Estimates for ideal, clean interfaces

At the estimated r²SCAN+rVV10 level, a film of tetragonal MnIr(101) on cubic CoSi(111) shows a work of separation of 3.99 J/m².
At the estimated r²SCAN+rVV10 level, a film of cubic PbS(110) on half-Heusler NbFeSb(110) shows a work of separation of 2.1 J/m².
At the estimated r²SCAN+rVV10 level, a film of α-V2C(010) on monoclinic HfS3(001) (remark: this method failed a lab check: work of separation) shows a work of separation of 2.01 J/m².
According to estimated r²SCAN+rVV10, a film of orthorhombic ZrGeTe4(010) on perovskite KMgH3(110) has a work of separation of 0.5 J/m².